Surrogate-model predictions

crystal	method	W_sep [J/m²]
R-3c Ga2O3(10-11) on Pnma Sr2Si(100)	ML-predicted r2SCAN+rVV10	2.32
Ti3SiC2(10-12)/NiSi(111) junction	ML-predicted r2SCAN+rVV10	3.18